Estimates, from a fitted model

# ML-estimated lattice constant a [Angstrom]; ML-estimated volume per atom [Å³]; ML-estimated bulk modulus K [GPa]
P42/mmc BaCd2H8Ru | 6.299 12.23 37.0
P-62m AlOsTi | 5.861 14.85 197
Pm-3m PdRu | 2.927 14.13 237
R-3m GdMgPO | 3.921 17.52 98
P4132 Pd2W3C | 7.12 13.31 329
P63/mmc Sc2Sn | 4.963 23.0 73
P6222 LaW2Si | 5.452 19.87 137
Fm-3m Cs2FeCuC6N6 | 10.35 17.39 42.2